Output of a DFT surrogate for known or invented materials (not simulated directly).

Within ML-r²SCAN+rVV10, Y0.46Zr0.39Si0.15O1.77 glass (remark: a learned potential made the glass) is found to have a Young's modulus of 118 GPa. Within ML-r2SCAN, W0.12P0.88 glass (remark: a learned potential made the glass; the modulus is about 15% above a fully relaxed glass's) is found to have a Young's modulus of 66 GPa. As0.29Se0.64S0.07 glass was studied in ML-r²SCAN+rVV10 (remark: a learned potential made the glass), where its Young's modulus equals 13.7 GPa. Si0.43Ge0.4Al0.17O1.915 glass was studied in ML-r²SCAN+rVV10 (remark: a learned potential made the glass), where its Young's modulus equals 60 GPa. Within ML-r²SCAN+rVV10, amorphous Mg86La14 oxynitride with 48% N (remark: a learned potential made the glass) is found to have a Young's modulus of 103 GPa. Within ML-r²SCAN+rVV10, Ga0.05Ge0.49Si0.13S0.33 glass (remark: a learned potential made the glass) is found to have a Young's modulus of 60 GPa. Ba0.09Si0.72N0.19 glass (2.525 g/cc) was studied in ML-r²SCAN+rVV10 (remark: a learned potential made the glass), where its Young's modulus equals 112 GPa. Within ML-r²SCAN+rVV10, Ag0.2Ge0.05Si0.63P0.12 glass (remark: a learned potential made the glass) is found to have a Young's modulus of 84 GPa. Within ML-r²SCAN+rVV10, Al0.27N0.21H0.52 glass (2.175 g/cc) (remark: a learned potential made the glass) is found to have a Young's modulus of 132 GPa. Within ML-r²SCAN+rVV10, Si0.78Y0.22O1.89 glass (remark: a learned potential made the glass) is found to have a Young's modulus of 72 GPa. Within ML-r²SCAN+rVV10, Si0.65Zr0.21Al0.07Ba0.07O1.895 glass (remark: a learned potential made the glass) is found to have a Young's modulus of 69 GPa. amorphous Ti45La29Zr26 oxide was studied in ML-r²SCAN+rVV10 (remark: a learned potential made the glass), where its Young's modulus equals 109 GPa. Within ML-r2SCAN, amorphous Ca54W26Zn20 (remark: a learned potential made the glass; the modulus is about 15% above a fully relaxed glass's) is found to have a Young's modulus of 29.8 GPa. amorphous Zn80Ta12Nb8 oxide was studied in ML-r²SCAN+rVV10 (remark: a learned potential made the glass), where its Young's modulus equals 91 GPa. Within ML-r²SCAN+rVV10, Si0.56Zr0.25Al0.11Sr0.08O1.865 glass (remark: a learned potential made the glass) is found to have a Young's modulus of 77 GPa. In0.51Al0.35Ge0.14O1.57 glass was studied in ML-r²SCAN+rVV10 (remark: a learned potential made the glass), where its Young's modulus equals 113 GPa. amorphous Se86La14 was studied in ML-r²SCAN+rVV10 (remark: a learned potential made the glass), where its Young's modulus equals 18.4 GPa. Within ML-r²SCAN+rVV10, SiSrLaAlOxNy glass (Si:Sr:La:Al = 58:22:13:7, O:N = 68:32) (remark: a learned potential made the glass) is found to have a Young's modulus of 94 GPa. amorphous Si86B10Zr4 oxynitride with 59% N was studied in ML-r²SCAN+rVV10 (remark: a learned potential made the glass), where its Young's modulus equals 170 GPa. Within ML-r²SCAN+rVV10, amorphous Ta2O5-MgO (34.7 mol% MgO, balance Ta2O5) (remark: a learned potential made the glass) is found to have a Young's modulus of 98 GPa. In0.41Si0.21Te0.38 glass was studied in ML-r²SCAN+rVV10 (remark: a learned potential made the glass), where its Young's modulus equals 34.3 GPa. Within ML-r²SCAN+rVV10, Ta0.66La0.34O2.16 glass (remark: a learned potential made the glass) is found to have a Young's modulus of 85 GPa. Within ML-r²SCAN+rVV10, In0.71Ga0.22Sn0.07O1.53 glass (remark: a learned potential made the glass) is found to have a Young's modulus of 112 GPa. Within ML-r2SCAN, amorphous Zr63Ta32P5 (remark: a learned potential made the glass; the modulus is about 15% above a fully relaxed glass's) is found to have a Young's modulus of 85 GPa. Within ML-r²SCAN+rVV10, Zn0.54Sn0.46O1.46 glass (remark: a learned potential made the glass) is found to have a Young's modulus of 115 GPa. Within ML-r²SCAN+rVV10, Si0.61Al0.22Ca0.17O1.72 glass (remark: a learned potential made the glass) is found to have a Young's modulus of 74 GPa. SiHfYOxNy glass (Si:Hf:Y = 43:32:25, O:N = 38:62) was studied in ML-r²SCAN+rVV10 (remark: a learned potential made the glass), where its Young's modulus equals 147 GPa. amorphous Sn65Ge16Sb15Si4 oxide was studied in ML-r²SCAN+rVV10 (remark: a learned potential made the glass), where its Young's modulus equals 107 GPa. amorphous Co48Hf32W20 oxynitride with 6% N was studied in ML-r²SCAN+rVV10 (remark: a learned potential made the glass), where its Young's modulus equals 90 GPa. Within ML-r²SCAN+rVV10, Si0.71B0.17Al0.08P0.04O1.895 glass (remark: a learned potential made the glass) is found to have a Young's modulus of 58 GPa. Ge0.48Sb0.12Te0.4 glass was studied in ML-r²SCAN+rVV10 (remark: a learned potential made the glass), where its Young's modulus equals 33.7 GPa. InScGaOxNy glass (In:Sc:Ga = 88:7:5, O:N = 19:81) was studied in ML-r²SCAN+rVV10 (remark: a learned potential made the glass), where its Young's modulus equals 103 GPa.